TlMoO4H (P3m1) was studied in ML-DFT (r2SCAN), where its ε_s equals 13.5.
Within an ML model of a learned potential, a-Si–Y–Ta–O (24.8 at.% Si, 8.3 at.% Y, 1.4 at.% Ta and 65.5 at.% O) is found to have a ρ of 3.11 g/cm^3.
O-site N (NO) in rhombohedral MgTiO3 (R3c) (in the growth environment that most promotes this defect) was studied in ML-r²SCAN with HSE06 band edges (remark: further charges may be stable), where its E_form (E_F at midgap) equals 2.28 eV.
trigonal Ba4Zn2TeSO12 (P3m1) was studied in ML-DFT (r2SCAN), where its bulk modulus B equals 106 GPa.
cubic Bi4Si3O12(110) on top of tetragonal BaTiO3(110) was studied in ML-r²SCAN+rVV10 (remark: this method failed a lab check), where its interfacial work of separation equals 1.20 J/m^2.
a-SbTeSe (atomic ratio Sb:Te:Se = 37:36:27) was studied in ML-r²SCAN+rVV10 (remark: a learned potential made the glass), where its Young's modulus E equals 20.3 GPa.
O and Se on each other's sites in Dy2O2Se (P-3m1) (charge: 0) was studied in ML-DFT (r2SCAN), where its antisite pair formation energy (nearby sites) equals 3.94 eV.
Within ML-r²SCAN+rVV10, LiRh5In6 (Pmmn) is found to have a ΔH_f of -0.50 eV per atom.